Estimated by a model fitted to DFT

cubic AlP(111)A covered by hexagonal Hf3Al3C5(0001) by ML-r2SCAN+rVV10 (remark: this method failed a lab check: work of separation) → work of separation 1.7 J/m^2
face-centered cubic Ac(110) covered by B1 ThSe(100) by ML-r2SCAN+rVV10 → work of separation 1 J/m^2
body-centered cubic W(110) covered by cubic ScPt3(110) by ML-r2SCAN+rVV10 → work of separation 5.2 J/m^2
tetragonal CoGa3(111) covered by face-centered cubic Au(111) by ML-r2SCAN+rVV10 → work of separation 2.3 J/m^2
chalcopyrite MgGeP2(110) covered by orthorhombic perovskite YScO3(100) by ML-r2SCAN+rVV10 → work of separation 1.5 J/m^2
I-4 Ni3P(110) on Pm-3n W(110) by ML-r2SCAN+rVV10 → work of separation 4.4 J/m^2
Im-3m Na(100) on P63/mmc Dy(0001) by ML-r2SCAN+rVV10 → work of separation 0.9 J/m^2
I4/mcm Mo5Si3(110) on Fm-3m SrO(100) by ML-r2SCAN+rVV10 (remark: this method failed a lab check: work of separation) → work of separation 1.1 J/m^2
rhombohedral TlSbTe2(0001) covered by rhombohedral InF3(10-11) by ML-r2SCAN+rVV10 → work of separation 0.5 J/m^2
Fd-3m ScNi2(111) on Fm-3m GeTe(111) by ML-r2SCAN+rVV10 (remark: this method failed a lab check: work of separation) → work of separation 2.8 J/m^2
cubic BaS(100) covered by α-Co2Si(100) by ML-r2SCAN+rVV10 (remark: this method failed a lab check: work of separation) → work of separation 1.6 J/m^2
hexagonal PtSn(10-11) covered by CrB-type NiB(111) by ML-r2SCAN+rVV10 → work of separation 2.4 J/m^2